Machine-learning estimates, not calculations

crystal; theory; remark; work of separation W_sep [J m-2]
P6/mmm YGa2(10-11) on P21/c LaVO4(010); ML-estimated r2SCAN+rVV10; this method failed a lab check: work of separation; 1.17
Fm-3m Au(111) on I4/mcm Nb5Si3(100); ML-estimated r2SCAN+rVV10; -; 3.44
cubic InP(100)/orthorhombic Rh2S3(100) interface; ML-estimated r2SCAN+rVV10; -; 1.55
cubic YPt3(111)/hexagonal Nb5N6(0001) interface; ML-estimated r2SCAN+rVV10; -; 2.71
I-42d AgAlSe2(101) on P-31m SrSb2O6(11-20); ML-estimated r2SCAN+rVV10; -; 1.34
cubic Co2MnGa(100)/α-W(110) interface; ML-estimated r2SCAN+rVV10; -; 5.41
tetragonal Ta5Si3(211)/tetragonal LaOF(101) interface; ML-estimated r2SCAN+rVV10; this method failed a lab check: work of separation; 1.5
orthorhombic Hf3AlN(010)/hexagonal ZnO(0001)A interface; ML-estimated r2SCAN+rVV10; this method failed a lab check: work of separation; 3.94
cubic YPt3(110)/tetragonal AlInAs2(001) [zincblende (100)] interface; ML-estimated r2SCAN+rVV10; this method failed a lab check: work of separation; 2.41
PbFCl-type CaHBr(001)/tetragonal AlGaAs2(112) [zincblende (110)] interface; ML-estimated r2SCAN+rVV10; -; 0.18
CrB-type TaB(111)/rhombohedral SrSn2As2(0001) interface; ML-estimated r2SCAN+rVV10; -; 1.51
orthorhombic Hf3AlN(001)/rhombohedral PtTe(0001) interface; ML-estimated r2SCAN+rVV10; -; 1.87
cubic V3Ge(110)/cubic YMg(110) interface; ML-estimated r2SCAN+rVV10; -; 2.82
Fm-3m Co2MnSi(111) on R-3m PdCoO2(0001); ML-estimated r2SCAN+rVV10; -; 4.76
R-3c Zr3O(10-11) on Pnma Ir3Si4(100); ML-estimated r2SCAN+rVV10; -; 4.18
monoclinic Pt3Si(11-1)/delafossite PtCoO2(01-12) interface; ML-estimated r2SCAN+rVV10; -; 2.23